These calculated values have been blurred a little, so none is exact

approximate r2SCAN run on bixbyite In2O3, -2 state of Sn(In) diffusing via V(In) finished: energy barrier for diffusion (excluding formation) (in all three dimensions) = 3.09 eV